Machine-learning estimates, not calculations

Fm-3m Co2MnSn(100) on P42/mnm V8N(110) by ML-predicted r²SCAN+rVV10 -> ideal work of separation (W_sep) 4.9 J/m^2
cubic scandium monosulfide (100)/rhombohedral neodymium aluminate (01-12) by ML-predicted r²SCAN+rVV10 (remark: this method failed a lab check: work of separation) -> ideal work of separation (W_sep) 1.4 J/m^2
orthorhombic dinickel silicide (100)/tetragonal Nb3Si(100) by ML-predicted r²SCAN+rVV10 -> ideal work of separation (W_sep) 4.4 J/m^2
I41/amd Sn(100) on P-4m2 AlInP2(112) [zincblende (110)] by ML-predicted r²SCAN+rVV10 (remark: this method failed a lab check: work of separation) -> ideal work of separation (W_sep) 0.8 J/m^2
Fm-3m YH2(110) on P6/mmm SrAg5(11-21) by ML-predicted r²SCAN+rVV10 -> ideal work of separation (W_sep) 1.6 J/m^2
CsCl-type YAg(111)/cubic gallium nitride (110) by ML-predicted r²SCAN+rVV10 (remark: this method failed a lab check: work of separation) -> ideal work of separation (W_sep) 2.7 J/m^2
Pmmn Cu3Al(001) on R-3 ZnSnF6(01-12) by ML-predicted r²SCAN+rVV10 (remark: this method failed a lab check: work of separation) -> ideal work of separation (W_sep) 0.6 J/m^2
tetragonal Ta2Ni(211)/γ-Mg2GeO4(111) by ML-predicted r²SCAN+rVV10 (remark: this method failed a lab check: work of separation) -> ideal work of separation (W_sep) 2.9 J/m^2
cubic cesium lead chloride (100)/post-perovskite CaPtO3(011) by ML-predicted r²SCAN+rVV10 -> ideal work of separation (W_sep) 1.1 J/m^2
bct indium(101)/monoclinic magnesium metavanadate (001) by ML-predicted r²SCAN+rVV10 (remark: this method failed a lab check: work of separation) -> ideal work of separation (W_sep) 0.4 J/m^2
cubic gallium phosphide (100)/orthorhombic germanium selenide (001) by ML-predicted r²SCAN+rVV10 -> ideal work of separation (W_sep) 0.8 J/m^2
orthorhombic Zr2Se(010)/orthorhombic silver thiophosphate (010) by ML-predicted r²SCAN+rVV10 (remark: this method failed a lab check: work of separation) -> ideal work of separation (W_sep) 2.7 J/m^2
4H-CdBr2(0001)/cubic rubidium hexachloroplumbate (111) by ML-predicted r²SCAN+rVV10 -> ideal work of separation (W_sep) 0.2 J/m^2
L12-ordered CuAu3(110)/tetragonal Ti5Se4(100) by ML-predicted r²SCAN+rVV10 -> ideal work of separation (W_sep) 1.6 J/m^2
face-centered cubic aluminum(111)/cubic thorium mononitride (111) by ML-predicted r²SCAN+rVV10 -> ideal work of separation (W_sep) 2.9 J/m^2
aluminum(001)/vanadium nitride (110) by ML-predicted r²SCAN+rVV10 (remark: this method has passed no lab check, and failed one on pairs that react) -> separation work 2.7 J/m^2